Machine-learning estimates, not calculations

polar orthorhombic HfO2, nearest-neighbour pair of one Cr atom in an interstitial position and Si occupying one Hf site
functional: surrogate HSE06
binding energy (positive if they attract) (Fermi level at the conduction band's bottom): 0.17 eV

4H-SiC, Al on C's site next to As on Si's site
functional: ML-predicted HSE06
association energy for Al_C(+1) + As_Si(+1) → Al_C–As_Si(+2): 0.33 eV